Output of a DFT surrogate

Calculations on KYSn2Cl8 (No. 10) with ML-r2SCAN+rVV10 yield a formation energy per atom including spin-orbit coupling of -1.84 eV/atom.